Rough figures, taken from calculations and perturbed at random.

For diffusion of interstitial iron in wurtzite gallium nitride (P63mc, hexagonal, q = +1, unpaired electrons: 3), the migration barrier within the (0 0 1) plane at the approximate HSE level of theory is about 0.75 eV.
In the case of interstitial Li at the Ge/Si(111) interface (1.95×10¹⁴ per cm²), the ΔE_seg (bulk Si → interface) from approximate r²SCAN is 0.0 eV.
For the binding energy for neutral pair from neutral constituents (positive = bound) for a complex of substitutional oxygen on the nitrogen site and a nitrogen monovacancy in β-silicon nitride (P63/m, hexagonal) (remark: the host may rearrange around O_N(0)), the approximate HSE value is about 2.83 eV.
We consider the Ru (0001)/SnO2-terminated BaSnO3 (001) interface, for which the approximate r2SCAN+rVV10 with HSE06 band edges n-type barrier height is 0.46 eV.
Approximate r²SCAN predicts the three-dimensional diffusion barrier (upper limit) for diffusion of interstitial beryllium in β-gallium oxide (C2/m, monoclinic, q = +2) to be 1.75 eV.
For a complex of substitutional carbon on the oxygen site and substitutional zirconium on the silicon site in quartz (silica) (P3221, trigonal) (remark: C_O–Zr_Si(-1) has rearranged away from the named sites), we find the approximate r²SCAN (0/-) charge transition level above the VBM to be 3.4 eV.
If approximate HSE is used for a complex of substitutional carbon on the oxygen site and substitutional lanthanum on the aluminum site in alpha-alumina (remark: C_O–La_Al(+4) may not be converged; the host may rearrange around C_O–La_Al(+2); the host may rearrange around C_O–La_Al(+4)), the resulting (4+/2+) charge transition level above the VBM is 1.3 eV.
Entry for Si0.5Ge0.5 contacted by amorphous Ti0.50(Si,Ge)0.50 (sample 3) with In in place of Ge at site 3 of plane 4 (neighboring atoms: 3 Ge, 1 Si): approximate r2SCAN (VASP, relaxed) electron SBH shift = 0.34 eV.
Checked the approximate HSE binding energy for neutral pair from neutral constituents (positive = bound) for Al on Y's site next to Zr on Y's site in cubic Y2O3 (Ia-3) and got 0.19 eV.
The valence-band edge of MoSe2 above that of PtSTe obtained with approximate r2SCAN+rVV10 with HSE06 band edges for the PtSTe/MoSe2 vdW heterojunction (remark: this method failed a lab check: barrier for holes) is -0.47 eV.
The approximate HSE functional places the segregation energy E_seg from the Si0.5Ge0.5 interior for Cu in an interfacial interstitial site of the Si0.5Ge0.5/Si(001) heterostructure (1.69×10¹⁴ per cm²) (remark: another sort of site lies lower; the alloy is an ordered stand-in) at -0.2 eV.
Property: valence-band edge of RbErO2 above that of SiC; system: R-3m RbErO2(0001) on 6H SiC(0001)B (remark: 4f levels left out); approximate r2SCAN+rVV10 with HSE06 band edges value: -0.4 eV.
The valence-band edge of ZrGeTe4 above that of SrTa4O11 that approximate r2SCAN+rVV10 with HSE06 band edges assigns to Cmc21 ZrGeTe4(010) on P6322 SrTa4O11(11-20) is about 3.32 eV.
We report the approximate r²SCAN three-dimensional diffusion barrier (upper limit) for diffusion of interstitial beryllium in wurtzite zinc oxide (P63mc, hexagonal, q = +2) as 0.99 eV.
